According to ML-r2SCAN, tetragonal FeCo5Al4 (P4/mmm, No. 123) has a Drude plasma energy ħΩ_p of 3.99 eV.

According to ML-r²SCAN+rVV10, monoclinic SrY5Te6 (C2/m, No. 12) has a Drude plasma energy ħΩ_p of 4.12 eV.

At the ML-r2SCAN level, triclinic Pd4As (P-1, No. 2) shows a Drude plasma energy ħΩ_p of 4.02 eV.

According to ML-r2SCAN, monoclinic Cu4AgBi (C2/m, No. 12) has a Drude plasma energy ħΩ_p of 5.70 eV.

At the ML-r2SCAN level, hexagonal BaNi3Ag2 (P6/mmm, No. 191) shows a Drude plasma energy ħΩ_p of 3.33 eV.

At the ML-r2SCAN level, orthorhombic Pd5NiGa2 (Pbam, No. 55) shows a Drude plasma energy ħΩ_p of 3.62 eV.

According to ML-r2SCAN, trigonal ZrTi3Ga2N2 (P3m1, No. 156) has a Drude plasma energy ħΩ_p of 3.34 eV.

At the ML-r2SCAN level, tetragonal Se8In (I4/mmm, No. 139) shows a Drude plasma energy ħΩ_p of 3.53 eV.

At the ML-r2SCAN level, monoclinic Cu3Pd4Sn2 (C2/m, No. 12) shows a Drude plasma energy ħΩ_p of 6.53 eV.

According to ML-r2SCAN, rhombohedral Np3Mn4InFe2Pt9 (R3m, No. 160) has a Drude plasma energy ħΩ_p of 2.27 eV.

According to ML-r2SCAN, tetragonal Cs2K(CO3)2 (P4/nmm, No. 129) has a Drude plasma energy ħΩ_p of 0.58 eV.

According to ML-r2SCAN, monoclinic Sr5La5GaNiIr8 (Pm, No. 6) has a Drude plasma energy ħΩ_p of 2.06 eV.

At the ML-r2SCAN level, orthorhombic LaCu2SnN (Cmcm, No. 63) shows a Drude plasma energy ħΩ_p of 3.80 eV.

According to ML-r2SCAN, monoclinic Co2SnN (P2_1/c, No. 14) has a Drude plasma energy ħΩ_p of 1.47 eV.

At the ML-r2SCAN level, orthorhombic Fe2Pt (Cmmm, No. 65) shows a Drude plasma energy ħΩ_p of 6.02 eV.

At the ML-r2SCAN level, tetragonal BaFeNi2Al (P4/mmm, No. 123) shows a Drude plasma energy ħΩ_p of 2.63 eV.